Estimates, from a fitted model

For each compound: ML-estimated band gap [eV]; ML-estimated nanoindentation hardness [gigapascals]; ML-estimated bulk modulus K [gigapascals]
Sr₃LaYSe₆: 2.25 2.30 49.5
LiMg₄V₃Se₁₂: 1.06 2.29 36.0
PrSbO₄: 3.75 6.9 140
Co₀.₉Fe₂.₁O₄: 1.70 8.2 180
La₀.₈Ru₀.₂I₃: 1.78 1.00 18.1
Mg₂BiVO₆: 2.94 5.4 79
aluminum monoselenide (AlSe): 2.32 1.82 30.1
barium thioaluminate (BaAl₂S₄): 5.01 2.39 37.6